Machine-learning estimates, not calculations

crystal & functional & remark & work of interfacial separation [J m-2] \\
\hline
I41md TaP(001) on I4/mmm Ca4P2O(001) & ML-predicted r2SCAN+rVV10 & this method failed a lab check: work of separation & 1.8 \\